Calculated results with some random noise added

Q: What does approximate HSE06 give for the Si_Hf substitutional defect adjacent to Mg at a site normally held by Hf in HfO2 in Pca21?
A: The binding energy (attraction positive) for Mg_Hf(-2) + Si_Hf(-1) → Mg_Hf–Si_Hf(-3) is 0.28 eV.